1. HfMg$_{5}$Zr$_{4}$Pt (P$\bar{6}$m2): ML-DFT-r2SCAN atomic volume 22 Å³ per atom